Predictions of a model fitted to DFT for real and hypothetical materials.

Crystal & Functional & Remark & Valence offset (film less substrate) [eV] \\
\hline
Pm-3m CsCl(110) on R-3m MgAl2Se4(0001) & ML-r²SCAN+rVV10 with HSE06 band edges & - & -1.36 \\
ZnGeAs$_{2}$ (101) with a hexagonal MoS$_{2}$ (0001) overlayer, coincidence cell 2 & ML-r²SCAN+rVV10 with HSE06 band edges & - & -0.66 \\
CrI$_{3}$ (0001) with a Nb$_{2}$O$_{5}$ (100) overlayer & ML-r²SCAN+rVV10 with HSE06 band edges & - & -2.51 \\
RuTe$_{2}$ (110) with an InP (110) overlayer, coincidence cell 2 & ML-r²SCAN+rVV10 with HSE06 band edges & - & 0.10 \\
SnO$_{2}$ (100) with a trigonal La$_{2}$O$_{3}$ (0001) overlayer, coincidence cell 4 & ML-r²SCAN+rVV10 with HSE06 band edges & - & 1.02 \\
R-3m RbTmS2(10-11) on P-3m1 Ce2N2Se(01-11) & ML-r²SCAN+rVV10 with HSE06 band edges & 4f levels left out & -0.76 \\
CdTe (110) with a MgIn$_{2}$S$_{4}$ (100) overlayer & ML-r²SCAN+rVV10 with HSE06 band edges & - & -1.70 \\
Pbcn MgTe2O5(110) on F-43m BN(110) & ML-r²SCAN+rVV10 with HSE06 band edges & - & 0.80 \\
Sr$_{2}$TiO$_{4}$ (001) with a LiCl (100) overlayer & ML-r²SCAN+rVV10 with HSE06 band edges & - & -1.11 \\
ScNbO$_{4}$ (110) with a SrO (100) overlayer & ML-r²SCAN+rVV10 with HSE06 band edges & - & 1.17 \\
AlInAs$_{2}$ (001) [zincblende (100)] with a Cu$_{3}$VSe$_{4}$ (110) overlayer, coincidence cell 3 & ML-r²SCAN+rVV10 with HSE06 band edges & - & -0.35 \\
SrNb$_{2}$O$_{6}$ (010) with a Sc$_{2}$O$_{3}$ (100) overlayer & ML-r²SCAN+rVV10 with HSE06 band edges & - & 0.36 \\
rutile-type TeO$_{2}$ (110) with a NaF (100) overlayer & ML-r²SCAN+rVV10 with HSE06 band edges & - & -2.35 \\
SiS$_{2}$ (010) with a TiCoSb (110) overlayer & ML-r²SCAN+rVV10 with HSE06 band edges & - & 1.92 \\
Pnnm InS(100) on I-42d SiO2(110) & ML-r²SCAN+rVV10 with HSE06 band edges & - & 2.81 \\
P42/mnm SnO2(110) on Cmc21 HfGeTe4(010), fit 2 & ML-r²SCAN+rVV10 with HSE06 band edges & - & -3.25 \\
Cm AlGa3N4(010) [wurtzite (11-20)] on P21 HfZrO4(001) [ferroelectric hafnia (100)] & ML-r²SCAN+rVV10 with HSE06 band edges & - & 1.47 \\
CuAlS$_{2}$ (110) with a CaF$_{2}$ (111) overlayer & ML-r²SCAN+rVV10 with HSE06 band edges & - & -4.96 \\
F-43m CdS(110) on R3m CsGeI3(11-20) & ML-r²SCAN+rVV10 with HSE06 band edges & - & -1.05 \\
trigonal SiO$_{2}$ (10$\bar{1}$1) with a LaTaO$_{4}$ (001) overlayer, coincidence cell 2 & ML-r²SCAN+rVV10 with HSE06 band edges & - & 1.29 \\
Pm-3m KZnF3(110) on P63/mmc MoSe2(0001) & ML-r²SCAN+rVV10 with HSE06 band edges & - & -3.79 \\
Cs$_{2}$ZrCl$_{6}$ (110) with a ScAlO$_{3}$ (001) overlayer & ML-r²SCAN+rVV10 with HSE06 band edges & - & 1.13 \\
tetragonal HfO$_{2}$ (001) with a Ge$_{4}$As$_{2}$Te$_{7}$ (0001) overlayer, coincidence cell 3 & ML-r²SCAN+rVV10 with HSE06 band edges & - & 4.28 \\
Fm-3m NaCl(100) on F-43m AlAs(110) & ML-r²SCAN+rVV10 with HSE06 band edges & - & -3.56 \\